Machine-learning estimates, not calculations

Task: estimate the ML-predicted r2SCAN+rVV10 result for Fm-3m Ir(111) on F-43m CdTe(110) (remark: this method failed a lab check: work of separation).
Answer: separation work 1.51 J m⁻²

Task: estimate the ML-predicted r2SCAN+rVV10 result for P-3m1 PtTe2(0001) on I41/a CaZnF4(001) (remark: this method failed a lab check: work of separation).
Answer: separation work 0.26 J m⁻²

Task: estimate the ML-predicted r2SCAN+rVV10 result for rhombohedral AgScO₂ (01-12) with a tetragonal Hf₂Si (101) overlayer (remark: this method failed a lab check: work of separation).
Answer: separation work 2.31 J m⁻²

Q: What does ML-predicted r2SCAN+rVV10 give for Pm-3m YPd3(110) on Pm-3m FeNi3(110)?
A: The separation work is 3.41 J m⁻².

Task: estimate the ML-predicted r2SCAN+rVV10 result for Pm-3m NbO(110) on Pm-3m SrMg(110).
Answer: separation work 1.62 J m⁻²

Task: estimate the ML-predicted r2SCAN+rVV10 result for cubic Mg₃NF₃ (100) with a tetragonal PdS (001) overlayer.
Answer: separation work 1.07 J m⁻²

Task: estimate the ML-predicted r2SCAN+rVV10 result for tetragonal FeGa₃ (101) with a TiO₂ (100) [P4₂/mnm] overlayer.
Answer: separation work 1.17 J m⁻²

Task: estimate the ML-predicted r2SCAN+rVV10 result for Pm-3m PaIr3(110) on Pmmn TaNi3(010).
Answer: separation work 5.01 J m⁻²

Q: What does ML-predicted r2SCAN+rVV10 give for Ce(001) on Sr-ended SrVO3(001) (cubic perovskite structure) (remark: this method has passed no lab check, and failed one on pairs that react)?
A: The ideal work of separation (W_sep) is 1.68 J m⁻².

Task: estimate the ML-predicted r2SCAN+rVV10 result for Cmcm ZrSi(111) on Cmcm Zr3AlN(021).
Answer: separation work 3.14 J m⁻²

Task: estimate the ML-predicted r2SCAN+rVV10 result for post-perovskite CaPtO₃ (010) with a cubic TaN (100) overlayer (remark: this method failed a lab check: work of separation).
Answer: separation work 2.14 J m⁻²

Task: estimate the ML-predicted r2SCAN+rVV10 result for orthorhombic CaBr₂ (010) with a tetragonal Zr₂Si (101) overlayer (remark: this method failed a lab check: work of separation).
Answer: separation work 0.85 J m⁻²

Q: What does ML-predicted r2SCAN+rVV10 give for CsCl-type NdCd (100) with a fcc Al (100) overlayer?
A: The separation work is 2.17 J m⁻².

Task: estimate the ML-predicted r2SCAN+rVV10 result for rhombohedral AlF₃ (10-11) with a body-centered tetragonal In (101) overlayer (remark: this method failed a lab check: work of separation).
Answer: separation work 0.24 J m⁻²

Task: estimate the ML-predicted r2SCAN+rVV10 result for cubic TiRu (111) with a cubic BaMoO₃ (111) overlayer.
Answer: separation work 3.27 J m⁻²

Task: estimate the ML-predicted r2SCAN+rVV10 result for P63/mmc WS2(0001) on R-3c LaAlO3(0001).
Answer: separation work 0.37 J m⁻²